Surrogate-model predictions

* CoB(210) on top of BaZnOS(010): ML-predicted r²SCAN+rVV10 (remark: this method failed a lab check: work of separation) work of separation 0.93 J/m^2
* R-3m RbDyO2(10-14) on C2/c Ba2ZnO3(001): ML-predicted r²SCAN+rVV10 work of separation 0.84 J/m^2
* Gd2BiO2(101) on top of Cd(0001): ML-predicted r²SCAN+rVV10 work of separation 0.7 J/m^2
* ZrSi2(021) on top of PtGe(101): ML-predicted r²SCAN+rVV10 work of separation 2.75 J/m^2
* Ag(111) on top of Zr3O(0001): ML-predicted r²SCAN+rVV10 work of separation 2.93 J/m^2
* Nb(110) on top of LiAlSi(100): ML-predicted r²SCAN+rVV10 (remark: this method failed a lab check: work of separation) work of separation 3.13 J/m^2
* TiW(100) [bcc (100)] on top of BaTe(100): ML-predicted r²SCAN+rVV10 (remark: this method failed a lab check: work of separation) work of separation 1 J/m^2
* Bi2SiO5(110) on top of YF3(010): ML-predicted r²SCAN+rVV10 work of separation 0.28 J/m^2